{"formula": "amorphous Ta51Si45Ti4 oxynitride with 10% N", "xc": "ML-r2SCAN", "remark": "a learned potential made the glass", "predicted E_gap (incl. tail states) [eV]": 3.0}
{"formula": "monoclinic Au₁₅Pd₂MoAg₄₂Ca₆", "sg": "No. 14", "xc": "ML-r2SCAN", "plasma frequency [eV]": 3.9}
{"formula": "SrFe2O(BO3)2", "sg": "R-3c", "case": "at 300 K", "xc": "ML-r2SCAN", "lattice contribution to thermal conductivity in the isotopically pure limit [W m⁻¹ K⁻¹]": 2.0}
{"formula": "fcc copper (110) on monoclinic bismuth oxide (101̄)", "xc": "ML-r2SCAN+rVV10 with HSE06 band edges", "remark": "this method failed a lab check", "electron injection barrier [eV]": 1.0}
{"formula": "triclinic Mo₂AlLi₃Se₆(1 0 1) surface", "sg": "No. 2", "xc": "ML-r2SCAN", "ionization energy [eV]": 4.5}
{"formula": "cubic Zn₈Te₇S", "sg": "No. 216", "case": "interstitial sulfur", "xc": "ML-HSE06", "remark": "further charges may be stable", "(1+/0) defect level above the top of the valence band [eV]": 0.0}
{"formula": "monoclinic Ta₂NO₇(1 0 1̄) surface", "sg": "No. 6", "case": "from the bulk band edges", "xc": "ML-HSE06", "ionization energy [eV]": 8.6}
{"formula": "amorphous Sb47Sn44Ti9 oxide", "xc": "ML-r2SCAN+rVV10", "remark": "a learned potential made the glass", "formation energy [eV/atom]": -1.7}
{"formula": "orthorhombic HfY₂O₅", "sg": "No. 62", "xc": "ML-r2SCAN", "effective mass of electrons [m0]": 0.8}
{"formula": "Ti3FeC4", "sg": "P2", "case": "C migration by the vacancy mechanism, path: the easiest", "xc": "ML-r2SCAN on a learned potential's paths", "activation barrier for hopping [eV]": 2.3}
{"formula": "non-crystalline SrScOx (Sr:Sc = 63:37)", "xc": "ML-r2SCAN", "remark": "a learned potential made the glass", "ε_s": 15}
{"formula": "trigonal Ba₄SbAs₃Se₁₁", "sg": "No. 147", "xc": "ML-r2SCAN+rVV10", "shear modulus of elasticity [GPa]": 16}